# Predictions of a model fitted to DFT for possibly hypothetical materials

When the junction between β-Ga1.5In0.5O3 and β-Al0.25In0.25Ga1.5O3, pseudomorphic on β-Al0.25Ga1.75O3(001) is calculated with an ML model of a dielectric-dependent hybrid + SOC (remark: this method failed a lab check), the CBO (β-Al0.25In0.25Ga1.5O3 relative to β-In0.5Ga1.5O3) is 0.37 eV. When KNbO3/BaZrO3 on K0.5Na0.5Ta0.5Nb0.5O3(001) is calculated with an ML model of a dielectric-dependent hybrid + SOC (remark: this method failed a lab check), the CBO (BaZrO3 relative to KNbO3) is 2.08 eV. When the junction between Ca0.5Ba0.5HfO3 and Ca0.5Sr0.5HfO3, pseudomorphic on YLuO3(001) is calculated with an ML model of a dielectric-dependent hybrid + SOC (remark: this method failed a lab check), the CBO (Sr0.5Ca0.5HfO3 relative to Ba0.5Ca0.5HfO3) is 0.48 eV. When the junction between LaGaO3 and AgSbO3, pseudomorphic on NaTa0.25Nb0.75O3(001) is calculated with an ML model of a dielectric-dependent hybrid + SOC (remark: this method failed a lab check), the CBO (AgSbO3 relative to LaGaO3) is -3.96 eV. We ran an ML model of a dielectric-dependent hybrid + SOC on β-Ga2O3/β-AlGaO3 on β-In0.25Ga1.75O3(010) (remark: this method failed a lab check) and found that its CBO (β-AlGaO3 relative to β-Ga2O3) is 1.02 eV. We ran an ML model of a dielectric-dependent hybrid + SOC on BiAl0.75Sc0.25O3/LaAlO3 on SrTiO3(001) (remark: this method failed a lab check) and found that its CBO (LaAlO3 relative to BiAl0.75Sc0.25O3) is 1.57 eV. We ran an ML model of a dielectric-dependent hybrid + SOC on the junction between PbSn0.75Zr0.25O3 and Ca0.5Sr0.5ZrO3, pseudomorphic on SrTiO3(001) (remark: this method failed a lab check) and found that its CBO (Sr0.5Ca0.5ZrO3 relative to PbZr0.25Sn0.75O3) is 1.67 eV. We ran an ML model of a dielectric-dependent hybrid + SOC on the junction between Pb0.5Sr0.5SnO3 and CaTiO3, pseudomorphic on SrZr0.25Ti0.75O3(001) (remark: this method failed a lab check) and found that its CBO (CaTiO3 relative to Sr0.5Pb0.5SnO3) is -0.16 eV.